Machine-learning estimates, not calculations

F-43m InP(111)B on P-3m1 Ge2As2Te5(0001) | ML-r²SCAN+rVV10 | work of separation 0.48 J/m²
P-4m2 Si3Ge(112) [diamond structure (110)]/C2/m aluminum niobate (20-1) interface | ML-r²SCAN+rVV10 | work of separation 0.8 J/m²
Im-3m niobium(100)/Fd-3m NdPt2(100) interface | ML-r²SCAN+rVV10 | work of separation 3.86 J/m²
P6/mmm SrAg5(10-10)/Im-3m lithium(110) interface | ML-r²SCAN+rVV10 | work of separation 1.62 J/m²
P63/mmc titanium silicon carbide (0001)/P63/mmc beryllium(0001) interface | ML-r²SCAN+rVV10 | work of separation 4.36 J/m²
P63/mmc hafnium(0001)/Cmcm potassium cuprate(III) (110) interface | ML-r²SCAN+rVV10 (remark: this method failed a lab check: work of separation) | work of separation 5.97 J/m²
Fd-3m YNi2(100)/P-3m1 magnesium iodide (0001) interface | ML-r²SCAN+rVV10 (remark: this method failed a lab check: work of separation) | work of separation 0.33 J/m²
I4/mcm Hf2Ge(112)/P63/mmc Pt2B(0001) interface | ML-r²SCAN+rVV10 | work of separation 4 J/m²
Imm2 Cu2SnTe3(101) on Cmcm FeAl6(001) | ML-r²SCAN+rVV10 | work of separation 1.65 J/m²
Fd-3m carbon(100)/P-43m Cu3VS4(100) interface | ML-r²SCAN+rVV10 | work of separation 1.53 J/m²
Fm-3m ThN(111) on Cmcm Pd3S(111) | ML-r²SCAN+rVV10 | work of separation 4.36 J/m²
Pm-3m YAg(111)/Fm-3m platinum(100) interface | ML-r²SCAN+rVV10 | work of separation 4.45 J/m²